Estimated by a model fitted to DFT

At the estimated r2SCAN+rVV10 level, hexagonal YCu₅(10-10) with a hexagonal Mg(10-10) overlayer shows a work of separation of 2.06 J/m².
According to estimated r2SCAN+rVV10, cubic YMg(100) with a cubic PdCu₃(111) overlayer has a work of separation of 3.04 J/m².
According to estimated r2SCAN+rVV10, Fd-3m LaRh2(100) on Fd-3m MgIn2S4(100) (remark: this method failed a lab check: work of separation) has a work of separation of 2.65 J/m².
According to estimated r2SCAN+rVV10, hexagonal AlB₂(0001) with a cubic LaNi₂(110) overlayer has a work of separation of 3.68 J/m².
According to estimated r2SCAN+rVV10, MgCu2-type ZrW₂(110) with a rhombohedral Ti₅Al₂C₃(0001) overlayer has a work of separation of 4.32 J/m².
At the estimated r2SCAN+rVV10 level, TaN(11-20) [P-62m] with a monoclinic TiO(20-1) overlayer shows a work of separation of 4.07 J/m².
At the estimated r2SCAN+rVV10 level, hexagonal Zr₅Ge₃(0001) with a hexagonal Nb₂AlC(0001) overlayer shows a work of separation of 4.19 J/m².
At the estimated r2SCAN+rVV10 level, monoclinic MnPS₃(001) with an orthorhombic CuTe(001) overlayer (remark: this method failed a lab check: work of separation) shows a work of separation of 0.25 J/m².
According to estimated r2SCAN+rVV10, Fm-3m Ir(100) on I4/mmm Pt2Si(100) has a work of separation of 4.31 J/m².
At the estimated r2SCAN+rVV10 level, a Ca(111) coating on antifluorite-structured Na₂O(111) (remark: this method failed a lab check: a work of adhesion's change between two substrates) shows a work of separation of 0.43 J/m².
According to estimated r2SCAN+rVV10, a Pt₃Sn(111) coating on MnP-structured PtSi(210) (remark: this method has passed no lab check, and failed one on pairs that react) has a work of separation of 2.86 J/m².
At the estimated r2SCAN+rVV10 level, P63/mmc AlTi4N3(0001) on I4/mmm Y2BiO2(103) shows a work of separation of 2.66 J/m².
At the estimated r2SCAN+rVV10 level, MgCu2-type ScNi₂(110) with a tetragonal Hf₂Si(211) overlayer shows a work of separation of 4.03 J/m².
According to estimated r2SCAN+rVV10, hexagonal BaAg₅(0001) with a cubic Ca(111) overlayer has a work of separation of 1.73 J/m².
At the estimated r2SCAN+rVV10 level, a Ni(111) coating on WC-terminated ζ-Fe2N-structured W₂C(110) (remark: this method has passed no lab check, and failed one on pairs that react) shows a work of separation of 4.15 J/m².
At the estimated r2SCAN+rVV10 level, Pnma Pd3B(001) on Pnma Ir2Si(001) shows a work of separation of 3.8 J/m².
According to estimated r2SCAN+rVV10, orthorhombic perovskite BaTiO₃(010) with a hexagonal La(0001) overlayer (remark: this method failed a lab check: work of separation) has a work of separation of 1.88 J/m².
According to estimated r2SCAN+rVV10, Zn(0001) on MoB(110) (α-MoB structure) (remark: this method has passed no lab check, and failed one on pairs that react) has a work of separation of 2.46 J/m².
According to estimated r2SCAN+rVV10, rhombohedral Sb(01-15) with a cubic LaMg(100) overlayer has a work of separation of 2.33 J/m².
According to estimated r2SCAN+rVV10, hexagonal close-packed Os(0001) with a body-centered cubic Li(110) overlayer has a work of separation of 2.87 J/m².
According to estimated r2SCAN+rVV10, P63/mmc Co(10-10) on P-3m1 PtSe2(0001) has a work of separation of 1.58 J/m².
According to estimated r2SCAN+rVV10, Pnma PtGe(001) on Pm-3m NdHg(110) has a work of separation of 2.36 J/m².
According to estimated r2SCAN+rVV10, orthorhombic MgB₇(001) with a rhombohedral La₂GeI₂(0001) overlayer has a work of separation of 0.36 J/m².
At the estimated r2SCAN+rVV10 level, M-fergusonite PrNbO₄(22-1) with a trigonal HfTe₂(0001) overlayer (remark: this method failed a lab check: work of separation) shows a work of separation of 0.42 J/m².